# Surrogate-model predictions for materials that may not exist (not first-principles results)

Compound & Symmetry & Theory & Result \\
\hline
intermetallic TmTa3 & Pm-3m & ML-r2SCAN meta-GGA & ωp 5.70 eV \\
Pd3Hg5Te (palladium mercury telluride) & Pnma & ML-r²SCAN+rVV10 & ωp 3.37 eV \\
Ti3MnCo6Sb2Pt4 & P4/mmm & ML-r2SCAN meta-GGA & ωp 2.70 eV \\
intermetallic Ba2Au2Mg & P4/mbm & ML-r2SCAN meta-GGA & ωp 3.40 eV \\
intermetallic LaPd2Zn9 & I4_1/amd & ML-r2SCAN meta-GGA & ωp 3.33 eV \\
Ag4Bi15H2Rh6 & P-31m & ML-r2SCAN meta-GGA & ωp 3.14 eV \\
intermetallic LaCoIr & Pmn2_1 & ML-r2SCAN meta-GGA & ωp 1.85 eV \\
In5Ga6Sn & P321 & ML-r2SCAN meta-GGA & ωp 7.70 eV \\
Co4Te12IrRh & C2/m & ML-r2SCAN meta-GGA & ωp 2.79 eV \\
intermetallic Sr2TiSn & P4/mmm & ML-r2SCAN meta-GGA & ωp 1.76 eV \\
intermetallic Mg6Au5Sn & Immm & ML-r2SCAN meta-GGA & ωp 7.04 eV \\
intermetallic Zr2Mn3Ir & R-3m & ML-r²SCAN, from the Fermi surface & average plasma frequency 2.51 eV \\